Surrogate-model predictions for materials that may not exist:

| crystal | space group | method | total (electronic + ionic) dielectric constant |
|---|---|---|---|
| Na₂CoBi₃PO₉ | P1̄ | ML-r2SCAN+U and HSE06 | 19.0 |
| BaPbF₄ | P4/mmm | ML-r²SCAN | 18.9 |
| Pt₂TiO₆ | P4₂/mnm | ML-r²SCAN | 19.2 |
| TlNd₂CuS₄ | Cmcm | ML-r²SCAN | 20.9 |
| Na₃SbSe₄ | I4̄3m | ML-r²SCAN | 14.4 |
| MnSO₄·5H₂O | P1̄ | ML-r2SCAN+U+rVV10 and HSE06 | 5.72 |
| Na₃La₂YS₆ | C2/m | ML-r2SCANh | 13.5 |
| Ce2Cl4F | P-1 | ML-r2SCAN+U and HSE06 | 10.5 |
| Sm₉CrAg₃Sn₃S₂₂ | P6₃ | ML-r²SCAN | 16.9 |
| Cs₃Ga₂F₉ | P6₃/mmc | ML-PBEsol+U | 6.9 |
| Na3CrF6 | P21/c | ML-r2SCAN+U and HSE06 | 6.7 |
| LuMnO₄ | I4₁/a | ML-r²SCAN | 18.6 |